{"formula": "ZnCo₅Hf₄", "sg": "P4/mmm, No. 123", "xc": "ML-r²SCAN", "crystal density [g/cc]": 12.0}
{"formula": "CoFeO₅Ti", "sg": "Pnma, No. 62", "xc": "ML-r²SCAN+U", "elastic stiffness constant C66 [GPa]": 73.4}
{"formula": "ordered Ba₀.₅Ca₀.₅Zn", "sg": "P4/mmm, No. 123", "xc": "ML-r²SCAN", "lowest principal unscreened plasma frequency [eV]": 3.94}
{"formula": "Sn₂Fe₂Sr₂C", "sg": "C2/m, No. 12", "xc": "ML-r²SCAN", "crystal density [g/cc]": 5.62}
{"formula": "InCd₂AgS₄", "sg": "I4̄2m, No. 121", "xc": "ML-r²SCAN", "B [GPa]": 61}
{"formula": "Bi₄Zr₂S₃O₁₉", "sg": "I422, No. 97", "xc": "ML-HSE06", "cell volume per atom [Å³/atom]": 13.5}
{"formula": "Cs3TaS4", "sg": "I4/mmm", "xc": "ML-r²SCAN+rVV10", "cohesive energy Ec including the spin-orbit interaction [eV atom⁻¹]": 4.31}
{"formula": "BGaAsP", "sg": "R3m, No. 160", "xc": "ML-r²SCAN+rVV10 and r²SCAN", "highest longitudinal piezoelectric constant e [C/m2]": 0.25}
{"formula": "Sr₅Al₆Ge₄Mo₅Pd₅", "sg": "P4mm, No. 99", "xc": "ML-r²SCAN", "reflectivity at 633 nm [%]": 50.4}
{"formula": "TlRb₂F₃", "sg": "C2/m, No. 12", "xc": "ML-r²SCAN", "elastic stiffness constant C44 [GPa]": 11.5}
{"formula": "CuFeAl2", "sg": "I4/mmm", "case": "(001) surface", "xc": "ML-r²SCAN", "isotropic surface stress f (tensile positive) [N/m]": 1.58}
{"formula": "CoSbTe", "sg": "Pmn2₁, No. 31", "xc": "ML-r²SCAN", "CIELAB lightness L*": 77.8}